Calculated results with some random noise added

HfO2 [Pca21], nearest-neighbour pair of one Mg atom in place of a host Hf atom and substitutional Ta on the Hf site | approximate HSE06 (remark: some electrons of Mg_Hf–Ta_Hf(-6) may be the host's own; Mg_Hf–Ta_Hf(-6) may not be converged; some electrons of Mg_Hf–Ta_Hf(-7) may be the host's own; Mg_Hf–Ta_Hf(-7) may not be converged) | transition level above valence band (-6/-7): 5.9 eV